ordered Sc$_3$Si$_{0.5}$Ge$_{1.5}$Rh (space group Cm) by ML-r2SCAN -> resistivity times mean free path along worst axis 60 ×10⁻¹⁶ Ω m²
NiPd$_4$Pt (space group P4/mmm) by ML-r2SCAN -> lowest plasma frequency 5.69 eV